Surrogate-model predictions

Pa-3 PdSb2(100) on I41/amd YSi2(001) / ML-estimated r²SCAN+rVV10 / separation work: 1.17 J m-2
tetragonal Ta2Si(112) on top of cubic InAs(111)A / ML-estimated r²SCAN+rVV10 (remark: this method failed a lab check: work of separation) / separation work: 2.55 J m-2
P63/mmc Re(0001) on Fm-3m TiN(100) / ML-estimated r²SCAN+rVV10 / separation work: 2.45 J m-2
cubic TiC(100) on top of rhombohedral RbLaSe2(10-14) / ML-estimated r²SCAN+rVV10 (remark: this method failed a lab check: work of separation) / separation work: 0.59 J m-2
YF3(001) (β-YF3 type) covered by Ce(001) / ML-estimated r²SCAN+rVV10 (remark: this method failed a lab check: a work of adhesion's change between two substrates) / ideal work of separation (W_sep): 1.28 J m-2
B2 ThTe(100) on top of hexagonal Co(10-11) / ML-estimated r²SCAN+rVV10 / separation work: 4.17 J m-2
hexagonal Co(10-10) on top of cubic LaZn(110) / ML-estimated r²SCAN+rVV10 / separation work: 3.22 J m-2
tetragonal TiAlN2(001) [rock salt (100)] on top of trigonal SrMg2Sb2(0001) / ML-estimated r²SCAN+rVV10 (remark: this method failed a lab check: work of separation) / separation work: 1.07 J m-2
HfO2(210) (polar orthorhombic hafnia structure) covered by Mo(110) / ML-estimated r²SCAN+rVV10 (remark: this method failed a lab check: a work of adhesion's change between two substrates) / ideal work of separation (W_sep): 1.8 J m-2
cubic NiMnSb(110) on top of tetragonal Mo5Si3(110) / ML-estimated r²SCAN+rVV10 / separation work: 3.12 J m-2
Pm-3m FeNi3(111) on Pnma IrSi(101) / ML-estimated r²SCAN+rVV10 / separation work: 4.11 J m-2
face-centered cubic Pt(111) on top of rhombohedral ScBO3(10-14) / ML-estimated r²SCAN+rVV10 (remark: this method failed a lab check: work of separation) / separation work: 0.94 J m-2
cubic NbO(100) on top of cubic VFeSb(100) / ML-estimated r²SCAN+rVV10 (remark: this method failed a lab check: work of separation) / separation work: 3.55 J m-2
MgCu2-type YNi2(111) on top of orthorhombic InOF(100) / ML-estimated r²SCAN+rVV10 (remark: this method failed a lab check: work of separation) / separation work: 3.42 J m-2
orthorhombic AuSn4(010) on top of CsCl-type ErMg(111) / ML-estimated r²SCAN+rVV10 / separation work: 2.66 J m-2
β-Ta2N(10-10) on top of hexagonal Sr(0001) / ML-estimated r²SCAN+rVV10 / separation work: 2.18 J m-2
Ni(111) on NbN(110) (rock salt structure) / ML-estimated r²SCAN+rVV10 (remark: this method has passed no lab check, and failed one on pairs that react) / ideal work of separation (W_sep): 3.62 J m-2
hexagonal Na3As(0001) on top of trigonal CaCd2As2(10-11) / ML-estimated r²SCAN+rVV10 / separation work: 0.72 J m-2
YB2(10−11) (aluminium diboride type) covered by Re(0001) / ML-estimated r²SCAN+rVV10 (remark: this method has passed no lab check, and failed one on pairs that react) / ideal work of separation (W_sep): 3.91 J m-2
cubic YZn(100) on top of cubic LaPb3(111) / ML-estimated r²SCAN+rVV10 / separation work: 1.96 J m-2
hexagonal BN(0001) on top of hexagonal CaAgAs(0001) / ML-estimated r²SCAN+rVV10 / separation work: 0.3 J m-2
R-3m SmSI(0001) on I-42d CuPN2(100) / ML-estimated r²SCAN+rVV10 / separation work: 0.38 J m-2
cubic V3Si(100) on top of cubic CsHgF3(110) / ML-estimated r²SCAN+rVV10 (remark: this method failed a lab check: work of separation) / separation work: 2.83 J m-2
I4/mmm ZrAl3(101) on R-3m KErS2(10-14) / ML-estimated r²SCAN+rVV10 (remark: this method failed a lab check: work of separation) / separation work: 1.02 J m-2